* Ca₄SbAsO [No. 107]: ML-r²SCAN+rVV10 stiffness matrix element C33 100 GPa
* AlV3S6 [P-1]: ML-DFT (r2SCAN) reflectance at 650 nm 30 %
* In₄Ga₂O [No. 139]: ML-DFT (r2SCAN) calculated density 6.6 g cm⁻³
* Sc2TiBeC [P4/mmm]: ML-DFT (r2SCAN) smallest principal value of unscreened ħω_p 2.1 eV
* amorphous Al46Ti36Co11La7 oxide: ML-r²SCAN+rVV10 (remark: a learned potential made the glass) average coordination number of the cations 5.2
* Ba₂Ca₆Ti [No. 225]: ML-DFT (r2SCAN) reflection dip wavelength λ_dip 503 nm
* YCu2In2 [R3m]: ML-DFT (r2SCAN) interband contribution to ε_2 at 0.75 eV 36
* CaScV2Cu8Pd15Au3 [R-3m]: ML-DFT (r2SCAN) reflectance at 550 nm 61 %
* Ba₃Rh₂Ga₃ [No. 63]: ML-DFT (r2SCAN) reflectance at 650 nm 53 %
* Ca₄Mn₆O₁₂(O₂) [No. 160]: ML-hybrid DFT (HSE06) calculated density 4.1 g cm⁻³
* Y7Sn21Te2Se6 [Pnma]: ML-DFT (r2SCAN) stiffness matrix element C44 31 GPa
* Y₆Ge₂AsSe₃ [No. 12]: ML-DFT (r2SCAN) reflectance at 450 nm 32 %